Surrogate-model predictions

{"compound": "ZnO", "system": "Fe(i) in charge state +2, wurtzite", "method": "estimated r2SCAN", "migration barrier [eV]": 0.74}
{"compound": "zinc-blende ZnTe", "system": "H atom at an interstitial site with charge +1", "method": "ML-estimated r2SCAN", "activation energy for migration [eV]": 0.48}